Machine-learning estimates (not simulated directly):

[ML-r2SCAN+rVV10] C22H17N [#13]: electron band mass = 4.6 mₑ